Surrogate-model predictions

wurtzite AlN, substitutional Sc on the Al sublattice beside Re on the Al site / ML-HSE06 / binding energy for all-neutral constituents 0.27 eV
wurtzite ZnO, single Zn vacancy and Mn at an interstitial site side by side / ML-HSE06 (remark: shallow levels aren't counted) / +2/+1 level relative to the VBM 0.47 eV
bixbyite Y2O3, Hf_i, q = +4 / ML-predicted HSE06 / migration barrier 1.97 eV
sapphire (Al2O3), F on O's site next to Mo on Al's site / surrogate HSE06 / binding energy (positive if they attract) (F_O(-1) + Mo_Al(-1) → F_O–Mo_Al(-2)) 2.2 eV
cubic BN, tantalum in place of one boron atom paired with substitutional zirconium on the boron sublattice / ML-estimated HSE06 (remark: shallow levels aren't counted) / location of ε(+2/+1) above the valence band edge 3.09 eV
ZB GaAs, Mn interstitial and Lu occupying one Ga site side by side / estimated HSE06 / energy released by the reaction Lu_Ga(0) + Mn_i(+2) → Lu_Ga–Mn_i(+2) 0.2 eV
silicon, complex of a F_Si substitution and gallium at a silicon site / estimated HSE06 (remark: shallow levels aren't counted) / energy of the +2/+1 transition above the valence band top 0.5 eV
monoclinic HfO2, nearest-neighbor pair of S substituting for O and a K atom occupying a Hf site / ML-estimated HSE06 / binding energy (positive if they attract) (between neutral defects) 4.03 eV
zinc-blende SiGe (F-43m), first-neighbour pair formed by a single O interstitial and one O atom in place of a host Si atom, an ordered alloy / ML-HSE06 (remark: shallow levels aren't counted) / transition level below conduction band (0/-1) 0.11 eV
tetragonal SrTiO3, C on Ti's site next to Y on Ti's site / ML-HSE06 / association energy for C_Ti(0) + Y_Ti(-1) → C_Ti–Y_Ti(-1) 0.22 eV
quartz (SiO2) (P3221), As_Si-K_i pair / surrogate HSE06 (remark: shallow levels aren't counted) / +1/0 level below the conduction band minimum 4.76 eV
Hf0.5Zr0.5O2 in hafnia's polar orthorhombic form, with Hf and Zr in alternate (001) planes, As on Hf's site next to interstitial Cu / estimated HSE06 (remark: shallow levels aren't counted) / depth of the 0/-2 level below the CBM 1.07 eV
monoclinic ZrO2, first-neighbour pair formed by a single Cl atom replacing O and substitutional Nb on the Zr site / ML-estimated HSE06 (remark: shallow levels aren't counted) / ε(0/-1) referenced to the valence band edge 4.93 eV
beta-Ga2O3, vacancy of Ga next to interstitial Cr / surrogate HSE06 (remark: shallow levels aren't counted) / ε(+3/+2) above the valence band maximum 0.68 eV
zinc-blende AlAs (F-43m), Ga_Al-Ni_Al complex / ML-HSE06 / binding energy when E_F lies at the valence band's top -0.01 eV
rock-salt MgO, Na_Mg substitutional defect adjacent to Zr substituting for Mg / estimated HSE06 / fixed-charge binding energy for Na_Mg(-1) + Zr_Mg(+1) → Na_Mg–Zr_Mg(0) 0.5 eV
bixbyite In2O3, Cl on O's site next to Zn on In's site / ML-estimated HSE06 / binding energy of the complex formed via Cl_O(+1) + Zn_In(+1) → Cl_O–Zn_In(+2) 0.24 eV
cubic Sc2O3 (No. 206), complex of scandium-site aluminum and vanadium in an interstitial position / ML-estimated HSE06 (remark: shallow levels aren't counted) / (1-/2-) thermodynamic transition level above the valence band edge 5.65 eV
InGaZnO4 (P2/m), Ag_Ga-Nb_In complex, an ordered alloy / ML-HSE06 (remark: shallow levels aren't counted) / thermodynamic +2/+1 level above the valence band 0.33 eV
4H-SiC, extra Mn atom between lattice sites paired with an extra Cu atom between lattice sites at nearest-neighbour distance / ML-estimated HSE06 / fixed-charge binding energy (q = 0) 1.25 eV
CaF2 (Fm-3m), Mo on interstitial sites with charge +2, fluorite-type / surrogate r2SCAN / kinetic barrier to long-range diffusion 2.01 eV
germanium, O on Ge's site next to P on Ge's site / estimated HSE06 (remark: shallow levels aren't counted) / ε(0/-1) − E_V 0.52 eV
wurtzite GaN, complex of germanium substituting for gallium and interstitial gallium / ML-predicted HSE06 / binding energy (positive if they attract) (Ge_Ga(+1) + Ga_i(+1) → Ge_Ga–Ga_i(+2)) -0.23 eV
zinc-blende GaSb (F-43m), Cu_i interstitial beside Cl on the Sb site / ML-HSE06 (remark: shallow levels aren't counted) / transition level above valence band (+3/+1) 0.07 eV